Neural-network predictions for possibly hypothetical materials.

[ML-r2SCAN+rVV10] Si25.5Y13.1O43N18.4 glass (remark: a learned potential made the glass): ρ = 3.65 g/cm3
[ML-DFT (r2SCAN)] CaLaMgTaO6 in R3, No. 146: hole effective mass m_p* = 3.5 m_0
[ML-r2SCAN+rVV10] Ag2WSe4 in P-42m: hole effective mass m_p* = 0.81 m_0
[ML-r2SCAN+rVV10] monolayer MoS2/TiS2: work of adhesion W_adh for rigid separation = 0.28 J m-2